This document contains no calculations or measurements, only machine-learned estimates of what each named method would give. Some random noise has been added.

If ML-HSE06 is used for the complex formed when W at an interstitial site joins a vacancy decorated with one Zn on adjacent substitutional sites in silicon (remark: all defects neutral), the resulting incremental interstitial binding energy is about 2.47 eV.
For the binding energy (energy released when two neutral defects form a neutral pair) of one Na atom in place of a host Ge atom and O at an interstitial site on neighbouring sites in SiGe (F-43m), ML-HSE06 yields 2.1 eV.
The neutral-state binding energy that ML-HSE06 assigns to a complex of an interstitial Mn atom and Pt on the Ge sublattice at nearest-neighbour separation in SiGe (F-43m) is 1.7 eV.
Within the ML-HSE06 approximation, the full dissociation energy (cost of separating the cluster into a vacancy and individual dopants, all neutral) for a vacancy whose nearest neighbours include one Se and two S in Si (Fd-3m) takes the value about 8.3 eV.
The predicted interstitial detachment energy (cost of moving the added interstitial far from the cluster, all species neutral) for an extra Fe atom between lattice sites trapped by the ZnV complex in silicon, using ML-HSE06, is about 3.0 eV.
The stepwise interstitial binding energy obtained with ML-HSE06 for the complex formed when an extra Zr atom between lattice sites joins the dopant-decorated vacancy Mg2V in silicon (remark: all defects neutral) is about 1.84 eV.
Next is one Sb atom in place of a host Ge atom immediately neighbouring one Nb atom in an interstitial position in SiGe (F-43m), where ML-HSE06 puts the neutral-state binding energy at 0.49 eV.
For the neutral-pair binding energy (positive when the pair is more stable than its separate neutral parts) for the first-neighbour pair formed by Te substituting for Si and Nb at a site normally held by Si in silicon, the ML-HSE06 value is 2.1 eV.
Result for the Ge monovacancy in the first coordination shell of substitutional Al on the Ge site in SiGe, ordered as zinc blende (the real alloy is random), ML-HSE06 level, defect-pair binding energy (all species neutral, positive for attraction): 1.35 eV.
This section concerns the As3V cluster in Si (Fd-3m) with a single Zr interstitial attached (remark: all defects neutral), whose interstitial-to-cluster binding energy in ML-HSE06 is about 1.6 eV.
The ML-HSE06 prediction for the pair binding strength (energy by which the neutral pair lies below its separate neutral constituents) of Ge with interstitial Fe sitting right next to Ca substituting for Ge is 2.1 eV.
For an extra N atom between lattice sites bound to a single As4V defect in silicon, the sequential binding energy (energy with which the preformed neutral cluster holds one further neutral interstitial) expected from ML-HSE06 is 0.3 eV.
Q: What is the ML-HSE06 neutral-pair binding energy for a single Mn atom replacing Si with a vacant Si site as its nearest neighbour in SiGe, ordered as zinc blende (the real alloy is random)? A: 0.61 eV.
Our ML-HSE06 estimate of the association energy (energy released on pairing, with all species neutral) for La at a site normally held by Ge as a nearest neighbour of a single Ge vacancy in SiGe (F-43m) is 3.2 eV.
